This document contains no calculations or measurements, only machine-learned estimates of what each named method would give. Some random noise has been added.

If you need the interfacial work of separation (both surfaces relaxed, impurity retained by the one that binds it more strongly) for Cu(001) on TiSi-terminated Ti<sub>5</sub>Si<sub>3</sub>(10-11) (Mn5Si3 structure) with oxygen at 4.1 atoms per nm² trapped beneath the film (remark: not checked against measurements), ML-predicted r²SCAN gives 1.76 J/m2.
According to ML-predicted r²SCAN+rVV10, the relaxed work of separation (cost per unit area of detaching the film, with the impurity on the more favourable face) for Ag(111)/WB(112) (α-MoB structure) with boron at an areal density of 13.0 nm^-2 between film and substrate (remark: this method has passed no lab check, and failed one on pairs that react) equals about 1.84 J/m2.
In the ML-predicted r²SCAN+rVV10 description of Mo(110) in contact with ScB<sub>2</sub>(10-11) (aluminium diboride structure) across an interface containing a sheet density of 4.8e14 boron atoms per cm² (remark: this method has passed no lab check, and failed one on pairs that react), the relaxed separation work is 4.57 J/m2.
In this work, the relaxed separation work (lower of the values for leaving the impurity on the film or on the substrate) for Rh(111) in contact with PtCoO<sub>2</sub>(01-12) (delafossite structure) across an interface containing silicon at 0.42 monolayer coverage (remark: this method has passed no lab check, and failed one on pairs that react) at the ML-predicted r²SCAN+rVV10 level is 2.8 J/m2.
The relaxed adhesion energy (work per area to split the interface, minimized over which surface keeps the impurity) for the interface between Bi(0001) and ZrO<sub>2</sub>(001) (baddeleyite structure) containing chlorine at a coverage of 2.17 ML (remark: not checked against measurements), according to ML-predicted r²SCAN, is 0.2 J/m2.
Turning to Ir(111) in contact with OsB<sub>2</sub>(210) (ruthenium diboride structure) across an interface containing an amount of carbon equivalent to 0.42 ML (remark: not checked against measurements), the ML-predicted r²SCAN separation energy per unit area (after relaxation, impurity kept on the side that minimizes the energy) amounts to about 2.67 J/m2.
ML-predicted r²SCAN puts the impurity-modified work of separation for an interface holding 8.8 atoms/nm² of nitrogen between Rh(111) and Ti-terminated Ti<sub>3</sub>SiC<sub>2</sub>(0001) (312 MAX structure) (remark: not checked against measurements) at 2.4 J/m2.
Note that the ML-predicted r²SCAN+rVV10 work of separation after relaxation for the Ga(010)/ZrO<sub>2</sub>(110) (polar orthorhombic hafnia structure) junction incorporating 9.0 atoms/nm² of oxygen (remark: this method failed a lab check: a work of adhesion's change between two substrates) is 2.16 J/m2.
With the ML-predicted r²SCAN functional, the relaxed work of separation (impurity left on the energetically preferred surface) for the interface between Re(0001) and YVO<sub>4</sub>(100) (zircon structure) containing 7.9e14 atoms/cm² of nitrogen (remark: not checked against measurements) works out to 0.7 J/m2.
